Machine-learning estimates for possibly hypothetical materials (not first-principles results):

When B1 Te1 (P-6m2) is calculated with ML-r2SCAN+rVV10 shifted to the HSE06 gap, the refractive index perpendicular to the c axis at 589 nm is 3.34.

We ran ML-r²SCAN on Al2 Lu2 Mg1 Ni2 Y2 (C2/c) (remark: probably metallic, and in good metals electrons carry most of the heat) and found that its κ_min is 0.645 W m⁻¹ K⁻¹.

We ran ML-r²SCAN on N1 Zr2 (R-3m) and found that its cell volume per atom is 16.5 Å3/atom.

We ran ML-HSE06, on the structure from r2SCAN, of the electrons alone, at long wavelengths on CuV2S6 (P-1) and found that its refractive index is 3.29.

We ran ML-r²SCAN on Ir1 O6 Yb2 (Pc) and found that its zero-point energy correction is 62.6 meV atom⁻¹.

We ran ML-r²SCAN on Ag1 Ga1 Mg3 S8 Zn3 (C2) and found that its second-order elastic constant C33 is 107 GPa.

When Mn1 Ni6 O8 (Fm-3m) (for T = 300 K) is calculated with ML-r2SCAN+U, the lattice thermal diffusivity (D_lat) is 4.9 mm²/s.

We ran ML-r2SCAN+rVV10 with HSE06 band edges on a cubic PbTe (111)/trirutile Bi2MgO6 (110) stack and found that its conduction band offset of PbTe with respect to Bi2MgO6 is 1.18 eV.

When Ca1 Ga6 Ir2 La3 (Pmmn) is calculated with ML-r²SCAN, the Young's modulus of elasticity is 94 GPa.

When Ba2IrH4 (Pnma) is calculated with ML-r²SCAN, the cell volume per atom is 17.2 Å3/atom.

We ran ML-r²SCAN on Ag2 Ca1 S4 W1 (Imm2) and found that its unscreened plasma energy of the conduction electrons is 1.64 eV.

When Sr2GaPtSn4 (Amm2) is calculated with ML-r²SCAN, the second-order elastic constant C66 is 31.9 GPa.

We ran ML-r2SCAN+rVV10 on CaMg2SbAs (P3m1) and found that its m* of holes parallel to the (001) plane is 0.46 m0.

When As on Se's site in Ba3P2Se8 (P21/c) (in the growth that favours it most) is calculated with ML-r2SCAN+rVV10 with HSE06 band edges (remark: further charges may be stable), the formation energy in the -1 charge state with the Fermi level at the valence band maximum is 3.39 eV.

When Mg9Hg3Sb2S15 (P63mc) is calculated with ML-r²SCAN, the refractive index is 2.37.

We ran ML-r2SCAN + SOC on C6H22Cl4O16P4Sr4 (P-1) and found that its r²SCAN energy gap with spin-orbit interaction is 6.03 eV.